# Estimates from a network trained on simulations (not first-principles results)

ML-DFT (r2SCAN) run on MgSbO3 [R3] finished: electron mass (along c) = 1.4 m_e
ML-r²SCAN+rVV10 run on mercury thiogallate (HgGa2S4) [No. 82] finished: electron mass (along c) = 0.25 m_e
ML-r²SCAN+rVV10 run on Cs7Mn3Sn3SbTe5S3 [R3m] finished: electron mass (along c) = 1.5 m_e
ML-DFT (r2SCAN) run on BaN2Sn [No. 122] finished: electron mass (along c) = 0.3 m_e
ML-r²SCAN+rVV10 run on InBrCl2 [Fddd] finished: electron mass (along c) = 0.5 m_e
ML-r²SCAN+rVV10 run on BiFI [No. 129] finished: electron mass (along c) = 1.6 m_e
ML-DFT (r2SCAN) run on BCrCu2O4 [No. 121] finished: electron mass (along c) = 1.0 m_e
ML-r²SCAN+U run on BCoCr2O6 [No. 146] finished: electron mass (along c) = 3 m_e
ML-r²SCAN+rVV10 run on RbMgInAs2 [C2/m] finished: electron mass (along c) = 0.16 m_e
ML-r²SCAN+rVV10 run on K4Ba2Li2La2FeTe9 [P1] finished: electron mass (along c) = 5 m_e
ML-r²SCAN+rVV10 run on Br6InKZr [No. 163] finished: electron mass (along c) = 9 m_e
ML-DFT (r2SCAN) run on K6O6Po [No. 148] finished: electron mass (along c) = 0.6 m_e
ML-DFT (r2SCAN) run on lithium peroxide (Li2O2) [No. 194] finished: electron mass (along c) = 0.6 m_e
ML-DFT (r2SCAN) run on Ba2O12Pb2Ra2SnTi [No. 2] finished: electron mass (along c) = 0.4 m_e
ML-r²SCAN+rVV10 run on NbSeI [R3m] finished: electron mass (along c) = 2.3 m_e
ML-r²SCAN+rVV10 run on tungsten difluoride dioxide (WO2F2) [No. 26] finished: electron mass (along c) = 0.9 m_e
ML-DFT (r2SCAN) run on N3Na2Re [No. 63] finished: electron mass (along c) = 0.4 m_e
ML-r²SCAN+rVV10 run on Cl2I2Pu [No. 65] finished: electron mass (along c) = 6 m_e
ML-r²SCAN+U run on HfNi3O5 [No. 143] finished: electron mass (along c) = 9 m_e
ML-r²SCAN+rVV10 run on Ag2As4Ge3S14Sn [No. 19] finished: electron mass (along c) = 2.3 m_e
ML-r²SCAN+rVV10 run on antimony triiodide (SbI3) [No. 148] finished: electron mass (along c) = 1.9 m_e
ML-r²SCAN+rVV10 run on I2Pb2Te [No. 164] finished: electron mass (along c) = 1.2 m_e
ML-r²SCAN+U run on NaSrAlF6 [P-31c] finished: electron mass (along c) = 0.6 m_e
ML-r²SCAN+rVV10 run on Ca6PAs3 [Cmc21] finished: electron mass (along c) = 0.4 m_e